# Approximate values from a learned model for materials that may not exist (not simulated directly)

Crystal; Symmetry; Method; Result
SrCa2Si3Pd9; P4/nmm, No. 129; ML-DFT-r2SCAN; incompressibility 112 GPa
Rh2SeB2(001); I4/mmm, No. 139; ML-DFT-r2SCAN; work function φ 5.14 eV